Neural-network predictions for known or invented materials.

[an ML model of the study of a defect (r2SCAN, against HSE06's band edges)] orthorhombic ordered FeSe0.25Te0.75 (Pmn21, No. 31), Mg in an interstitial position (remark: further charges may be stable): energy of formation of the defect with the Fermi energy at the gap centre, in the growth limit that favours it = 1.99 eV
[an ML model of the study of a defect (r2SCAN, against HSE06's band edges)] GeO (P212121), interstitial H (remark: further charges may be stable): energy of formation of the defect with the Fermi energy at the gap centre, in the growth limit that favours it = 1.51 eV
[an ML model of the study of a defect (r2SCAN, against HSE06's band edges, with one trapped carrier's self-interaction removed)] hafnon (hafnium silicate), F in an interstitial position (remark: further charges may be stable): energy of formation of the defect with the Fermi energy at the gap centre, in the growth limit that favours it = 2.05 eV
[ML-r2SCAN with HSE06 band edges] tetragonal As1 O1 Y1 Zn1 (P4/nmm, No. 129), O-site N, at the defect's most favorable μ limit (remark: further charges may be stable): formation energy with the Fermi level at midgap = 0.15 eV
[ML-r2SCAN with HSE06 band edges] LiCl·2H2O (P21/c), interstitial O, in the growth that favours it most (remark: further charges may be stable): formation energy with the Fermi level at midgap = 2.01 eV
[ML-r2SCAN with HSE06 band edges] orthorhombic Ba2 O3 Zn1 (Cmc21, No. 36), Zn-site Lu, at the defect's most favorable μ limit (remark: further charges may be stable): formation energy with the Fermi level at midgap = 0.14 eV
[ML-r2SCAN+rVV10 with HSE06 band edges] hexagonal ordered W0.5Mo0.5Se2 (P-6m2, No. 187), Se-on-W antisite defect, at the defect's most favorable μ limit (remark: further charges may be stable): formation energy with the Fermi level at midgap = 3.09 eV
[an ML model of the study of a defect (r2SCAN, against HSE06's band edges)] tetragonal Ag1 Cu1 Mn1 Si1 Te4 (I-4, No. 82), H in an interstitial position (remark: further charges may be stable): energy of formation of the defect with the Fermi energy at the gap centre, in the growth limit that favours it = 1.42 eV